| Crystal | Symmetry | Method | Log moment slope with log volume |
|---|---|---|---|
| monoclinic ThCuNi<sub>3</sub>CN | P2/m, #10 | ML-DFT-r2SCAN | 4.69 |